Ge2FePt in I-4m2 / ML-r2SCAN / product of resistivity and mean free path 26.6 ×10⁻¹⁶ Ω m²
La6Sr5 in Immm / ML-r2SCAN / product of resistivity and mean free path 45.1 ×10⁻¹⁶ Ω m²
TaTiMn2Ni7B4Pt5 in P4mm / ML-r2SCAN / product of resistivity and mean free path 20.8 ×10⁻¹⁶ Ω m²
Sn2RhSc in P4/mmm / ML-r2SCAN / product of resistivity and mean free path 14.6 ×10⁻¹⁶ Ω m²
Bi3RuCa3Ge2 in Cmmm / ML-r2SCAN / product of resistivity and mean free path 25.5 ×10⁻¹⁶ Ω m²
TcU4B in P4/mcc / ML-r2SCAN / product of resistivity and mean free path 16.9 ×10⁻¹⁶ Ω m²
Mg5Ti8Sn3Te4N4 in Cmmm / ML-r2SCAN+rVV10 / product of resistivity and mean free path 37.0 ×10⁻¹⁶ Ω m²
Pt3Sn2Ni2TaCa8 in P-43m / ML-r2SCAN / product of resistivity and mean free path 34.3 ×10⁻¹⁶ Ω m²
NbGa2P3Pd4 in Fmmm / ML-r2SCAN / product of resistivity and mean free path 20.1 ×10⁻¹⁶ Ω m²
Ba12NdB6 in C2/m / ML-r2SCAN / product of resistivity and mean free path 63.5 ×10⁻¹⁶ Ω m²
Al3TaZr4La2 in P-4m2 / ML-r2SCAN / product of resistivity and mean free path 20.4 ×10⁻¹⁶ Ω m²
AlYEr in Pnma / ML-r2SCAN / product of resistivity and mean free path 28.7 ×10⁻¹⁶ Ω m²
Ru3Ni3Y2B4 in P2/m / ML-r2SCAN / product of resistivity and mean free path 16.1 ×10⁻¹⁶ Ω m²
TaPtGaZn in F-43m / ML-r2SCAN / product of resistivity and mean free path 43.1 ×10⁻¹⁶ Ω m²
Zn2PdMgGa in Imm2 / ML-r2SCAN / product of resistivity and mean free path 11.7 ×10⁻¹⁶ Ω m²
Ba2ZnGa7 in P-4m2 / ML-r2SCAN / product of resistivity and mean free path 21.4 ×10⁻¹⁶ Ω m²